ML-r²SCAN gives tetragonal VCo2Bi (I4/mmm) a formation energy of 0.20 eV per atom.
ML-r2SCAN+rVV10 with HSE06 band edges gives a film of TbNiSb(110) on Si(111) (remark: 4f levels left out) a valence offset (film less substrate) of 0.30 eV.